Estimates for ideal, clean interfaces

PtSi (101)/Ca (111); estimated r2SCAN+rVV10; work per unit area to separate the interface into two free surfaces 2.7 J/m²
Nb2AlC (0001)/ZrW2 (110); estimated r2SCAN+rVV10; work per unit area to separate the interface into two free surfaces 4.8 J/m²
NiSb2 (010)/YGe (010); estimated r2SCAN+rVV10; work per unit area to separate the interface into two free surfaces 1.8 J/m²
LaRh2 (100)/Hf2Ge (101); estimated r2SCAN+rVV10; work per unit area to separate the interface into two free surfaces 3.7 J/m²
Xe (100)/GaAs (100); estimated r2SCAN+rVV10; work per unit area to separate the interface into two free surfaces 0.2 J/m²
Pbam Ru5Si3(010) on Fm-3m NaCl(100); estimated r2SCAN+rVV10 (remark: this method failed a lab check: work of separation); work per unit area to separate the interface into two free surfaces 0.6 J/m²
Pb (100)/ZnSnP2 (110); estimated r2SCAN+rVV10 (remark: this method failed a lab check: work of separation); work per unit area to separate the interface into two free surfaces 0.8 J/m²
CaAg (001)/BaTe2 (112); estimated r2SCAN+rVV10 (remark: this method failed a lab check: work of separation); work per unit area to separate the interface into two free surfaces 1.5 J/m²